Machine-learning estimates, not calculations

According to ML-estimated r²SCAN+rVV10, I4/mcm Ta5Ge3(101) on top of I4/mcm W5Si3(101) has a work of separation of 4.84 J/m².

At the ML-estimated r²SCAN+rVV10 level, Fd-3m ZnFe2O4(110) on top of Fm-3m BaTe(100) shows a work of separation of 1.04 J/m².